# Predictions of a model fitted to DFT for known or invented materials

hexagonal BaLiAs (#187), Ge_As by ML-HSE06 hybrid DFT (remark: further charges may be stable) → (0/−) level's depth below the conduction band minimum 0.56 eV
monoclinic BeLiN (#14), Mg_Be by ML-DD-RSH-CAM (remark: further charges may be stable) → (0/−) level's depth below the conduction band minimum 0.30 eV
InAlN2 (I-42d), Mg on Al's site by ML-HSE06 hybrid DFT (remark: further charges may be stable) → (0/−) level's depth below the conduction band minimum 2.01 eV
orthorhombic Si₂ON₂ (#36), N_O by ML-r2SCAN with HSE06 band edges (remark: further charges may be stable) → (0/−) level's depth below the conduction band minimum 4.47 eV
monoclinic In₂Sr₃Se₄ (#15), Seᵢ by ML-HSE06 hybrid DFT (remark: further charges may be stable) → (0/−) level's depth below the conduction band minimum 0.68 eV
orthorhombic BaSiN₂ (#64), C_N by ML-HSE06 hybrid DFT (remark: further charges may be stable) → (0/−) level's depth below the conduction band minimum 2.69 eV
monoclinic Y₂OS₂ (#14), Ti_Y by ML-HSE06 hybrid DFT (remark: further charges may be stable) → (0/−) level's depth below the conduction band minimum 0.89 eV
RbAcTiS4 (P21/m), Sr on Rb's site by ML-r2SCAN+rVV10 with HSE06 band edges (remark: further charges may be stable) → (0/−) level's depth below the conduction band minimum 0.01 eV